Task: estimate the ML-r2SCAN+rVV10 result for Fm-3m Pt(100) on top of Fm-3m SrF2(110) (remark: this method failed a lab check).
Answer: ideal work of separation 0.63 J m-2

Q: What does ML-r2SCAN+rVV10 give for Fm-3m TiN(100) on top of Pna2_1 BeSiN2(010) (remark: this method failed a lab check)?
A: The ideal work of separation is 1.65 J m-2.

Task: estimate the ML-r2SCAN+rVV10 result for Pnma CaSnO3(010) on top of Fm-3m RbH(100), fit 2 (remark: this method failed a lab check).
Answer: ideal work of separation 1.77 J m-2

Q: What does ML-r2SCAN+rVV10 give for Fm-3m LaN(100) on top of I4/mmm Ca4As2O(001) (remark: this method failed a lab check)?
A: The ideal work of separation is 0.82 J m-2.

Q: What does ML-r2SCAN+rVV10 give for I-42d MgGeP2(001) on top of R-3m RbDyO2(0001) (remark: this method failed a lab check)?
A: The ideal work of separation is 0.36 J m-2.

Q: What does ML-r2SCAN+rVV10 give for Fm-3m Pb(111) on top of Pm-3m YPd3(111), fit 2 (remark: this method failed a lab check)?
A: The ideal work of separation is 2.06 J m-2.

Q: What does ML-r2SCAN+rVV10 give for I4/mmm In(110) on Fm-3m TbN(100) (remark: this method failed a lab check)?
A: The ideal work of separation is 1.03 J m-2.

Task: estimate the ML-r2SCAN+rVV10 result for C2/m HgCdO2(11-1) on top of F-43m ZnSe(100), fit 2 (remark: this method failed a lab check).
Answer: ideal work of separation 0.79 J m-2